# Learned estimates of DFT results for known or invented materials (not simulated directly)

We ran ML-DFT (r2SCAN) on tetragonal Sc₅RuCu₄ (P4/mmm) and found that its bulk modulus B0 is 104 GPa.

We ran ML-HSE06 with spin–orbit coupling on In0.5Ga0.5As/Hg0.3125Mg0.6875S0.625Te0.375 on Zn0.375Cd0.625Se(001) (remark: this method failed a lab check) and found that its valence-band edge of In₀.₅Ga₀.₅As above that of Hg₀.₃₁₂₅Mg₀.₆₈₇₅S₀.₆₂₅Te₀.₃₇₅ is 0.62 eV.

We ran ML-r²SCAN with HSE06 band edges on ZrRu in contact with GaN(101̄0) (remark: this method failed a lab check) and found that its n-type SBH is 0.64 eV.

When MgS2O6·6H2O (P-1) is calculated with ML-DFT (r2SCAN), the electronic contribution to the dielectric constant from r2SCAN is 2.25.

We ran ML-r²SCAN+rVV10 with HSE06 band edges on P vacancy in Cu3PSe2S2 (C2) (in the growth that favours it most) (remark: further charges may be stable) and found that its formation energy for EF in the middle of the band gap is 1.96 eV.

When 1L InSe supported on RuAl(110) is calculated with ML-r²SCAN+rVV10 with HSE06 band edges (remark: this method failed a lab check), the n-type SBH is 0.84 eV.

We ran ML-hybrid DFT (HSE06) on the (01-14) surface of Mg2Zn2Sb2Pd3O15 (P-3m1) (from the bulk band edges) and found that its ionization potential (IP) is 8.13 eV.

We ran ML-r²SCAN and r²SCAN+rVV10 on LiCuZnSnS4 (I-4) and found that its static relative permittivity is 9.0.

When ZrGeO₄(001) deposited on Ge(110) is calculated with ML-r²SCAN+rVV10 with HSE06 band edges, the valence-band edge of ZrGeO₄ above that of Ge is -4.32 eV.

We ran ML-r²SCAN with HSE06's shift on glassy Ge₁₀Se₁₉S₇₁ (remark: a learned potential made the glass; this method failed a lab check) and found that its predicted Tauc gap is 2.18 eV.

When trigonal Li₄Te₃SeF₂₀ (P31m) is calculated with ML-DFT (r2SCAN), the predicted VBM–CBM gap is 4.59 eV.

When amorphous Se60Al40 oxynitride with 34% N is calculated with an ML model of a learned potential, the density is 3.71 g/cm³.

When monoclinic YCu₂InTe₄ (P2/m) is calculated with ML-r²SCAN+rVV10 (remark: without LO-TO splitting), the top zone-centre optical mode is 187 cm^-1.

When orthorhombic NaMnO₂ is calculated with ML-PBE0, the predicted VBM–CBM gap is 4.26 eV.

We ran ML-r²SCAN with HSE06 band edges on Be_As in tetragonal AgBeAsO₄ (I4̄) (remark: further charges may be stable) and found that its (-1/0) defect level above the top of the valence band is 1.75 eV.

We ran ML-DFT (r2SCAN) on tetragonal Pd₂TiPt (P4/mmm) and found that its ΔEf is -0.74 eV/atom.

When orthorhombic La₆Yb₂SeBi₃ (Immm) is calculated with ML-r²SCAN+rVV10, the ΔEf is -1.09 eV/atom.

When In6C3ON2 (P-31m) is calculated with ML-DFT (r2SCAN), the modulus of rigidity (G) is 44.9 GPa.

We ran ML-DFT (r2SCAN) on V_Se⁰ in rhombohedral Al₃AsSe₃ (R3m) (Se-rich) and found that its formation enthalpy is 3.12 eV.

We ran ML-HSEsol on tetragonal ZnGa₄SiAs₆ (I4̄2d) and found that its predicted VBM–CBM gap is 1.54 eV.

We ran ML-r²SCAN+rVV10 with HSE06 band edges on 1L BiOBr supported on Tl(101̄0) (remark: this method failed a lab check) and found that its n-type SBH is -0.48 eV.

When a-Be₂La₂O₅ on a 1L WS₂ substrate is calculated with ML-r²SCAN with hybrid band edges (remark: a learned potential made the glass; this method failed a lab check), the conduction band offset (Be₂La₂O₅ relative to WS₂) is 3.45 eV.

When SrSi in contact with InP(110) is calculated with ML-DFT (r2SCAN), the energy per unit interface area is -0.51 J/m².

When hexagonal Sc₃Co₃Ga₂Sn (P6̄2m) is calculated with ML-DFT (r2SCAN), the ΔEf is -0.42 eV/atom.